Predictions of a model fitted to DFT for known or invented materials:

We ran ML-r2SCAN on zinc-blende SiSn and found that its average sound velocity is 3.2 km/s.

We ran ML-r2SCAN on AlY₁₁Ba (C2/m) and found that its average sound velocity is 2.4 km/s.

We ran ML-r2SCAN on Nb6In9Ga6Te9O44 (P-62m) and found that its average sound velocity is 3.0 km/s.

We ran ML-r2SCAN on Rh₂Ba₅ (C2/c) and found that its average sound velocity is 1.4 km/s.

We ran ML-r2SCAN+rVV10 on Cd₃Rb₁₀Cl₁₆ (I4/m) and found that its average sound velocity is 1.9 km/s.

When NbScGe (P4/nmm) is calculated with ML-r2SCAN, the average sound velocity is 3.0 km/s.

We ran ML-r2SCAN on Mg₄AsS₃ (I4̄m2) and found that its average sound velocity is 3.2 km/s.

When ZnAu₃Cu₃ (P6₃/m) is calculated with ML-r2SCAN, the average sound velocity is 1.7 km/s.

We ran ML-r2SCAN on Sr2LaBiO6 (R-3) and found that its average sound velocity is 3.1 km/s.

We ran ML-r2SCAN on PdPt₆Y (P4/mmm) and found that its average sound velocity is 2.2 km/s.

We ran ML-r2SCAN on ZnRh₃Mg₂ (Cmmm) and found that its average sound velocity is 3.3 km/s.

When Mg₄RhCu₂Pt (Pmm2) is calculated with ML-r2SCAN, the average sound velocity is 2.7 km/s.

We ran ML-r2SCAN+rVV10 on Pt₂₁Ni₃S₈O₁₆ (P4̄3m) and found that its average sound velocity is 2.2 km/s.

When TiHf₂P₂ (C2/m) is calculated with ML-r2SCAN, the average sound velocity is 3.4 km/s.

We ran ML-r2SCAN on ZnYFeMg (I4̄m2) and found that its average sound velocity is 2.9 km/s.

We ran ML-r2SCAN+rVV10 on PbCdAg₂Se₃S (Cm) and found that its average sound velocity is 1.5 km/s.

We ran ML-r2SCAN on La6Ga2N (Fm-3m) and found that its average sound velocity is 2.2 km/s.

We ran ML-r2SCAN on Sb₂PF₁₀ (Im3̄m) and found that its average sound velocity is 1.7 km/s.

We ran ML-r2SCAN on Ba2Sm2Nb2Zn3TeO15 (P-1) and found that its average sound velocity is 3.1 km/s.

We ran ML-r2SCAN on RuSnC (Pmma) and found that its average sound velocity is 3.2 km/s.

When Yb2Ga (P63/mmc) is calculated with ML-r2SCAN, the average sound velocity is 1.8 km/s.

When Ca2ScCu4O8 (Cmmm) is calculated with ML-r2SCAN, the average sound velocity is 3.7 km/s.

We ran ML-r2SCAN on ZrHfSbP (P6₃mc) and found that its average sound velocity is 3.3 km/s.

When Ni₂CrB₄ (Immm) is calculated with ML-r2SCAN, the average sound velocity is 5.4 km/s.